Surrogate-model predictions

## monoclinic HfO2 (P21/c), P on O's site next to interstitial N
ML-HSE06 hybrid DFT results
remark: shallow levels aren't counted
transition level above valence band (+1/0): 2.92 eV